Rough figures, taken from calculations and perturbed at random.

In the approximate r2SCAN+rVV10 description of tetragonal TiAl3(001) covered by cubic ScAl3(100), the ideal work of separation is 2.8 J/m^2.
If you need the ideal work of separation for F-43m CdTe(110) on Pnma CaTiO3(001), approximate r2SCAN+rVV10 gives about 0.1 J/m^2.
With exchange and correlation described by approximate r2SCAN+rVV10, the ideal work of separation for orthorhombic CaTi2O4(001) covered by cubic HfW2(111) is about 2.6 J/m^2.
Result for triclinic In4Sn3O12(01-1) covered by tetragonal TaP(101) (remark: this method failed a lab check: work of separation), approximate r2SCAN+rVV10 level, ideal work of separation: 3.45 J/m^2.
System: hexagonal NbN(10-10) covered by hexagonal La10Si8O3(10-10); functional: approximate r2SCAN+rVV10; ideal work of separation: about 2.13 J/m^2.
Entry for tetragonal HfH2(101) covered by face-centered cubic Au(100): approximate r2SCAN+rVV10 ideal work of separation = about 2.84 J/m^2.
Here the ideal work of separation for Ca(001) deposited on Ti-terminated Ti3AlC2(0001) (312 MAX structure) is given by approximate r2SCAN+rVV10 as 2.33 J/m^2.
Approximate r2SCAN+rVV10 | Bi(0001) deposited on CeO2(110) (fluorite structure) (remark: this method failed a lab check: a work of adhesion's change between two substrates) | ideal work of separation | about 0.71 J/m^2
The value we adopt for the approximate r2SCAN+rVV10 ideal work of separation of monoclinic Ta2O5(100) covered by ferroelectric orthorhombic HfO2(210) is about 2.33 J/m^2.
For a system consisting of rhombohedral BaSnF6(10-10) covered by polar orthorhombic ZrO2(100), the approximate r2SCAN+rVV10 ideal work of separation is 1.30 J/m^2.
